Machine-learning estimates, not calculations

crystal	functional	remark	W_sep [J m⁻²]
PtGe2 (110) (Pnnm)/SnF4 (001) (I4/mmm) interface	ML-r2SCAN+rVV10	this method failed a lab check: work of separation	0.31
I4/mmm Pa(110) on P6/mmm ScB2(10-11)	ML-r2SCAN+rVV10	-	3.46
NbSi2 (10-10) (P6_222)/ZnS (110) (F-43m) interface	ML-r2SCAN+rVV10	this method failed a lab check: work of separation	1.32
Nb3B4 (101) (Immm)/TaAs (001) (I4_1md) interface	ML-r2SCAN+rVV10	-	5.04
YGe (001) (Cmcm)/LaMg (100) (Pm-3m) interface	ML-r2SCAN+rVV10	-	1.74
RuAl (100) (Pm-3m)/MoO2 (100) (P4_2/mnm) interface	ML-r2SCAN+rVV10	-	2.69
Re (0001) (P6_3/mmc)/YNi2 (111) (Fd-3m) interface	ML-r2SCAN+rVV10	-	3.65
AlSb (110) (F-43m)/CsAu (110) (Pm-3m) interface	ML-r2SCAN+rVV10	-	0.65